Machine-learning estimates, not calculations

estimated r2SCAN+rVV10 gives tetragonal Sn(101) grown on full-Heusler Co₂FeGa(111) an ideal work of separation of 3.2 J/m². estimated r2SCAN+rVV10 gives cubic TiN(100) grown on hexagonal ScB₂(10-11) an ideal work of separation of 2 J/m². estimated r2SCAN+rVV10 predicts that trigonal CaMg₂Sb₂(0001) grown on rhombohedral RbTbS₂(10-11) has an ideal work of separation of 0.5 J/m². estimated r2SCAN+rVV10 gives tetragonal TiSb₂(110) grown on monoclinic HfTe₃(001) an ideal work of separation of 0.8 J/m². estimated r2SCAN+rVV10 gives full-Heusler Co₂FeSi(111) grown on cubic BAs(111)B (remark: this method failed a lab check: work of separation) an ideal work of separation of 3.1 J/m². estimated r2SCAN+rVV10 predicts that Fm-3m TaC(100) on Pm-3m ThTe(110) has an ideal work of separation of 1.7 J/m². estimated r2SCAN+rVV10 predicts that face-centered cubic Pd(111) grown on M-GdNbO₄(010) (remark: this method failed a lab check: work of separation) has an ideal work of separation of 0.9 J/m². estimated r2SCAN+rVV10 predicts that cubic Mg₂Si(110) grown on anti-Ruddlesden-Popper Na₄OI₂(001) has an ideal work of separation of 0.2 J/m². estimated r2SCAN+rVV10 predicts that Fd-3m Ge(100) on I-42m Cu2CdSnTe4(001) has an ideal work of separation of 1 J/m². estimated r2SCAN+rVV10 gives cubic SnF₃(100) grown on cubic CsPbBr₃(100) an ideal work of separation of 0.4 J/m². estimated r2SCAN+rVV10 predicts that tetragonal Ta₂B(001) grown on tetragonal TiAlN₂(110) [rock salt (100)] has an ideal work of separation of 3.6 J/m². estimated r2SCAN+rVV10 predicts that CrB-type NiB(110) grown on tetragonal Bi₂O₂Se(103) (remark: this method failed a lab check: work of separation) has an ideal work of separation of 1.6 J/m².